Machine-learning estimates, not calculations

| crystal | symmetry | system | method | remark | result |
|---|---|---|---|---|---|
| monoclinic hafnium dioxide | P21/c, #14 | pair made of interstitial hydrogen and interstitial potassium | estimated HSE06 hybrid DFT | - | binding energy of the complex ((H_i-K_i)²⁺ formed from H_i⁺ + K_i⁺, positive means attraction) -0.07 eV |
| 4H-carborundum | - | pair made of a phosphorus-on-silicon substitution and a silicon vacancy | ML-predicted HSE06 hybrid DFT | - | binding energy of the complex ((P_Si-V_Si)⁺ formed from P_Si⁺ + V_Si⁰, positive means attraction) 0.03 eV |
| cubic indium sesquioxide | - | pair made of interstitial chlorine and interstitial fluorine | ML-HSE06 hybrid DFT | - | binding energy of the complex (neutral defects, positive means attraction) 2.32 eV |
| alpha-quartz silicon dioxide | - | pair made of interstitial oxygen and interstitial vanadium | ML-HSE06 hybrid DFT | - | binding energy of the complex ((O_i-vanadium_i)⁺ formed from O_i⁰ + vanadium_i⁺, positive means attraction) 3.29 eV |
| alpha-aluminium oxide | - | pair made of an iron-on-aluminum substitution and a sulfur-on-oxygen substitution | ML-estimated HSE06 hybrid DFT | - | binding energy of the complex ((Fe_Al-S_O)²⁻ formed from Fe_Al²⁻ + S_O⁰, positive means attraction) 0.67 eV |
| β-gallia | - | pair made of a phosphorus-on-gallium substitution and interstitial oxygen | ML-predicted HSE06 hybrid DFT | shallow levels aren't counted | transition level ε(2+/0) measured from the VBM 2.24 eV |
| elemental silicon-I | - | pair made of interstitial carbon and interstitial manganese | surrogate HSE06 hybrid DFT | shallow levels aren't counted | transition level ε(0/-) measured from the VBM 1.04 eV |
| diamond (carbon) | - | pair made of tellurium at a substitutional site and a vacancy | ML-predicted HSE06 hybrid DFT | shallow levels aren't counted | transition level ε(0/-) measured from the VBM 3.17 eV |